## monolayer InSe on TiSe2
ML-r²SCAN+rVV10 results
unrelaxed work of separation: 0.24 J/m²

## MgTiRuSi in F-43m
ML-DFT (r2SCAN) results
predicted band gap: 0.94 eV